Estimates for ideal, clean interfaces

surrogate r2SCAN+rVV10 run on orthorhombic LaRh(010)/cubic MgAu(100) finished: work of separation per unit area = 2.09 J m⁻²
surrogate r2SCAN+rVV10 run on trigonal Te(101̄0)/cubic BaS(100) finished: work of separation per unit area = 0.39 J m⁻²
surrogate r2SCAN+rVV10 run on cubic RuAl(110)/tetragonal Ta₂B(211) finished: work of separation per unit area = 5.1 J m⁻²
surrogate r2SCAN+rVV10 run on fcc Ag(111)/AuCu3-type TmIn₃(111) finished: work of separation per unit area = 1.76 J m⁻²
surrogate r2SCAN+rVV10 run on P42/mnm MoO2(101) on P63/mmc Ti3AlC2(0001) finished: work of separation per unit area = 4.35 J m⁻²
surrogate r2SCAN+rVV10 run on R-3m HgIn(10-14) on Pnma ZrPtGe(100) finished: work of separation per unit area = 2.62 J m⁻²
surrogate r2SCAN+rVV10 run on orthorhombic Nb₃B₄(001)/cubic Co₂MnSi(111) finished: work of separation per unit area = 4.89 J m⁻²
surrogate r2SCAN+rVV10 run on L12 ThRh₃(111)/rhombohedral MnTiO₃(0001) (remark: this method failed a lab check: work of separation) finished: work of separation per unit area = 1.84 J m⁻²
surrogate r2SCAN+rVV10 run on B-terminated VB₂(0001) (aluminium diboride type) with an Ir(001) overlayer (remark: this method has passed no lab check, and failed one on pairs that react) finished: interface separation energy = 5.23 J m⁻²
surrogate r2SCAN+rVV10 run on bcc Ta(100)/tetragonal Mn₂Au(001) finished: work of separation per unit area = 4.66 J m⁻²
surrogate r2SCAN+rVV10 run on C15 ScNi₂(111)/monoclinic XeF₃(101̄) (remark: this method failed a lab check: work of separation) finished: work of separation per unit area = 8.26 J m⁻²
surrogate r2SCAN+rVV10 run on hexagonal YB₂(101̄1)/cubic GaP(110) (remark: this method failed a lab check: work of separation) finished: work of separation per unit area = 1.99 J m⁻²